Cmcm TiSi2(010) on P63/mmc InGaO3(11-20) / ML-r²SCAN+rVV10 with HSE06 band edges (remark: this method failed a lab check) / n-type SBH: -0.1 eV
amorphous Lu24Te39S37 (at.%) / ML-r²SCAN with HSE06's shift (remark: a learned potential made the glass; this method failed a lab check) / estimated Tauc gap: 1.3 eV
Rb3LaAs3AuS11 (space group P-1, triclinic) / ML-r²SCAN+rVV10 / hole eff. mass: 3.2 m_0
Na3AgF7 (space group Cm, monoclinic) / ML-r²SCAN / estimated band gap: 0.4 eV
monolayer Bi2Te3 on Ag(100) / ML-r²SCAN+rVV10 with HSE06 band edges (remark: this method failed a lab check) / n-type SBH: -0.8 eV
LiLa3Sc3CN4 (space group C222, orthorhombic) / ML-r²SCAN / shear modulus: 59 GPa
two-layer Nb2SiSe4 / ML-r²SCAN+rVV10 (remark: this method failed a lab check) / reversible work of separation per unit interface area: 0.33 J/m2
interface between YAs and InGaAs2(001) / ML-r²SCAN / interface energy per unit area: 0.7 J/m2
SiO2(110) [I-42d] on top of CsS(101) / ML-r²SCAN+rVV10 (remark: this method failed a lab check) / work of separation (WoS): 1.0 J/m2
amorphous (HfO2)0.565(La2O3)0.176(ZrO2)0.259 / ML-r²SCAN with HSE06's shift (remark: a learned potential made the glass; this method failed a lab check) / estimated Tauc gap: 5.3 eV
SiSn2GeTe6 (space group P-1, triclinic) / ML-r²SCAN / electron effective mass: 0.5 m_0
Na2Sr2CaSnO6 (space group Fddd, orthorhombic) / ML-r²SCAN / high-frequency dielectric constant ε∞ (r2SCAN): 3.3
Y3Pt3Sb4 (space group I-43d, cubic), (110) surface, from the bulk band edges / ML-HSE / IP: 4.9 eV
Sn3Ba on amorphous SiO2 / ML-r²SCAN (remark: a learned potential made the glass) / unrelaxed work of separation: 1.0 J/m2
Ta5Si3 on GaAs(110) / ML-r²SCAN / interface energy per unit area: 1.5 J/m2
monolayer ZrS2 contacted by PdTe2 / ML-r²SCAN+rVV10 / unrelaxed work of separation W_sep: 0.3 J/m2
amorphous (SiO2)0.788(Sc2O3)0.212 / an ML model of a learned potential / volumetric mass density: 2.7 g/cm^3
amorphous Zn16Te43Se41 (at.%) / ML-r²SCAN with HSE06's shift (remark: a learned potential made the glass; this method failed a lab check) / estimated Tauc gap: 0.8 eV
ZnGa2HfS6 (space group P21212, orthorhombic) / ML-r²SCAN+rVV10 / formation energy per atom: -1.1 eV/atom
Zr13Pd10Cu3As13 (space group P1) / ML-r²SCAN / shear modulus: 57 GPa
Sr0.5Pb0.5SnO3/SrSnO3 heterojunction, (001) orientation, at the in-plane lattice constant of Ba0.5Sr0.5Hf0.75Ti0.25O3 / an ML model of a dielectric-dependent hybrid + spin-orbit coupling (remark: this method failed a lab check) / valence-band edge of the first layer above that of the second layer: 1.0 eV
ZnSnAsP (space group I212121, orthorhombic) / ML-r²SCAN+rVV10, without spin-orbit coupling, averaged at 300 K, over all directions / direction-averaged hole mass: 0.4 m_0
amorphous (BaO)0.37(GeO2)0.32(SiO2)0.31 / ML-r²SCAN+rVV10 (remark: a learned potential made the glass) / energy of formation from the elements: -2.7 eV/atom
Nb4GeB (space group P4/mcc, tetragonal), (111) surface / ML-r²SCAN / surface energy per unit area: 2.7 J/m2